# Output of a DFT surrogate for materials that may not exist (not simulated directly)

ML-r2SCAN+rVV10 run on amorphous H31B27P28C14 at 2.335 g/cm³ (remark: a learned potential made the glass) finished: modulus of elasticity in tension = 172 GPa
ML-r2SCAN+rVV10 run on Ga22Se41S37 glass (remark: a learned potential made the glass) finished: modulus of elasticity in tension = 20.2 GPa